Estimates, from a fitted model

ML-estimated band gap E_g [electron-volts]:
Rh7Nb6O24 = 1.66
CaZn(GeN2)2 = 3.21
BaPd2Se3 = 1.00
CsZn2La3O7 = 4.28
Cs2Sn(SbSe3)2 = 1.36
OsCl4 = 1.52
Li0.4Mg0.6NiPO4 = 4.75
Mg5B3S9F = 3.58
Si(SO3)2 (P21/c) = 6.83
Mg1.88Fe0.12LiAlSe4 (I-42m) = 3.04
Sr0.7Ba4.3Bi3 = 0.43
Al2Ag2SeO3 = 2.33
SbTeCo0.05Rh0.95 = 0.41
monoclinic Ag2In2SiO6 (No. 9) = 2.69
Mn0.1ZrCo0.9O3 = 2.63
CaZrO0.13S2.87 = 2.17
Cr0.99Ga0.01PS4 = 1.40
Gd(BiO2)3 = 2.84
Ca2GeS4 = 2.96
Ir0.9Sb0.84Se0.96Te0.04 = 0.98
NdSnTe3 = 0.33
YbPrTe3 = 0.79
CsSc(TeO3)2 = 3.95
ScNiB5O10 = 4.63
tetragonal Mn0.12Zn0.88Ga2Se4 (No. 121) = 2.33
Sn0.9Ca0.1S = 1.21
GaN0.7Sb0.3 = 0.93
Ti0.95In0.05O2 = 3.29
KMg0.99Tm0.01Cl3 = 7.94
Te5YMg2In = 1.34
Cu3Bi2(SCl4)2 = 1.69
Li2EuSiSe4 = 2.44